Properties predicted by machine learning for possibly hypothetical materials (not simulated directly):

[ML-HSE06 with spin–orbit coupling] InxGa1−xAs (x = 0.75)/GaAs1−xSbx (x = 0.5), strained to In0.75Al0.25As (001) (remark: this method failed a lab check): electron barrier from the first layer into the second = 0.51 eV
[ML-r2SCAN+rVV10] Pd(001) on top of ThO2(110) (fluorite type) (remark: this method failed a lab check): work of separation = 1.42 J/m²
[ML-r2SCANh] Ga18CdP18S in R3, rhombohedral: electronic permittivity = 8.7
[ML-r2SCAN, quasi-harmonic to first order] lutetium scandium oxide (LuScO3) in R-3, rhombohedral: mean linear thermal expansion at 300 K by r2SCAN = 6.3 10⁻⁶/K
[ML-DD-RSH-CAM] Ca2Ge3O8 in C2/m, monoclinic, substitutional lithium impurity at the calcium site (remark: further charges may be stable): transition level above valence band (0/-1) = 2.48 eV
[ML-r2SCAN+U and HSE06] VMnO4 in Ibam, orthorhombic: electronic permittivity = 5.14
[ML-r2SCAN meta-GGA] Rh2Ru2Ta11 in C2/m, monoclinic: predicted band gap = 0.00 eV
[ML-r2SCAN meta-GGA] CeDyS3 in Pnma, at 300 K: isotopically pure lattice thermal conductivity = 1.93 W/(m K)
[ML-r2SCAN meta-GGA] MnPdRhS4 in Imma: formation energy = -0.64 eV/atom
[ML-r2SCAN meta-GGA] KIrPtSiAs in Imm2: plasma frequency = 3.69 eV
[ML-r2SCAN+rVV10] amorphous B59Ca25N16 at 2.565 g/cm³ (remark: a learned potential made the glass): formation energy = -0.51 eV/atom
[ML-r2SCAN+rVV10 with HSE06 band edges] Fm-3m Rh2P(100)/C2/c Nb2O5(100) (remark: this method failed a lab check): electron barrier = 0.67 eV
[ML-r2SCAN+rVV10 with HSE06 band edges] RhTe2/1L WSi2N4 (remark: this method failed a lab check): electron barrier = 2.03 eV
[ML-HSE06 with spin–orbit coupling] Sn0.5Ge0.5/AlP0.6875Sb0.3125 on Si0.625Ge0.375(001) (remark: this method failed a lab check): electron barrier from the first layer into the second = -0.05 eV
[ML-r2SCAN+rVV10 with HSE06 band edges] Pnnm CaBr2(010) on R3c BiAlO3(11-20): valence offset (film less substrate) = 0.59 eV
[ML-r2SCAN meta-GGA] (11-20)-oriented Hg3Se2S surface in P3m1, trigonal: surface energy = 0.18 J/m2